Machine-learning estimates, not calculations

crystal  theory  remark  work of separation [J m⁻²]
cubic HfW₂(111) on an orthorhombic GdGaO₃(110) substrate  estimated r2SCAN+rVV10  this method failed a lab check: work of separation  3.24
cubic Ti₃InN(100) on a tetragonal CrO₂(100) substrate  estimated r2SCAN+rVV10  -  4.13
cubic PrB₆(111) on a rhombohedral InF₃(0001) substrate  estimated r2SCAN+rVV10  this method failed a lab check: work of separation  0.88
cubic CdS(110) on an orthorhombic ScAlN₂(010) [wurtzite (10-10)] substrate  estimated r2SCAN+rVV10  -  1.46
orthorhombic Cu₃Al(100) on a TiSi₂(111) (Fddd) substrate  estimated r2SCAN+rVV10  -  2.5
P63mc MoN(10-10) on F-43m GaAs(110)  estimated r2SCAN+rVV10  this method failed a lab check: work of separation  1.94
cubic ErAuSn(110) on a hexagonal WSe₂(0001) substrate  estimated r2SCAN+rVV10  -  0.8
orthorhombic CaTi₂O₄(001) on a hexagonal TaS₂(0001) substrate  estimated r2SCAN+rVV10  -  2.24
hexagonal TaSi₂(101̄1) on a cubic CdTe(111)B substrate  estimated r2SCAN+rVV10  this method failed a lab check: work of separation  1.13
hexagonal MoN(101̄1) on a cubic Pt(111) substrate  estimated r2SCAN+rVV10  -  3.67
Fm-3m Pd(110) on I4/mmm BaO2(001)  estimated r2SCAN+rVV10  this method failed a lab check: work of separation  1.05
cubic PdGa(100) on a tetragonal WSi₂(001) substrate  estimated r2SCAN+rVV10  -  2.8
V(110)–Sn-terminated Zr₂SnC(0001) interface  estimated r2SCAN+rVV10  this method has passed no lab check, and failed one on pairs that react  3.69
cubic La(100) on a tetragonal Gd₂BiO₂(103) substrate  estimated r2SCAN+rVV10  -  2.05
cubic ZrB₁₂(100) on a tetragonal SmSF(001) substrate  estimated r2SCAN+rVV10  this method failed a lab check: work of separation  1.52
tetragonal Ta₅Si₃(101) on a tetragonal CuAl₂(110) substrate  estimated r2SCAN+rVV10  -  3.46
rhombohedral Ti₈C₅(011̄5) on a hexagonal WB₂(0001) substrate  estimated r2SCAN+rVV10  -  4.4
Pm-3m Ti3AlC(100) on Pm-3m Ni3Si(110)  estimated r2SCAN+rVV10  -  4.61
cubic PtAl(100) on an orthorhombic V₂B₃(010) substrate  estimated r2SCAN+rVV10  -  3.75
CoAl(110)–ZrSi(210) interface  estimated r2SCAN+rVV10  this method has passed no lab check, and failed one on pairs that react  3.16
hexagonal Co(101̄1) on an orthorhombic ZrGe(110) substrate  estimated r2SCAN+rVV10  -  3.01
hexagonal Ti(0001) on an orthorhombic Cu₃Ge(100) substrate  estimated r2SCAN+rVV10  -  3.79
Cu(001)–BeO(101̄0) interface  estimated r2SCAN+rVV10  this method failed a lab check: a work of adhesion's change between two substrates  0.74
cubic VH₂(111) on a rhombohedral Ba₃As₂O₈(0001) substrate  estimated r2SCAN+rVV10  this method failed a lab check: work of separation  0.38